Sr2GaSbSe5 [Cmc21] | ML-r2SCAN+rVV10 shifted to the HSE06 gap | optical birefringence at 589 nm 0.38
KAg2YCl6 [R3] | ML-r2SCAN+rVV10 shifted to the HSE06 gap | optical birefringence at 589 nm 0.0081
Sm7SiO4Se8 [Pbam] | ML-r2SCAN shifted to the HSE06 gap | optical birefringence at 589 nm 0.203
BaSrY2S5 [Cmcm] | ML-r2SCAN shifted to the HSE06 gap | optical birefringence at 589 nm 0.042